A fitted model's guesses for materials that may not exist.

| Crystal | Space group | Theory | Remark | Result |
|---|---|---|---|---|
| amorphous Zn0.4In0.26Si0.23Ga0.11O1.415 | - | ML-r2SCAN+rVV10 | a learned potential made the glass | cation coordination number (mean) 4.6 |
| CdBeSiO4 | Cm | ML-r²SCAN | - | total integrated IR intensity 5231 km/mol |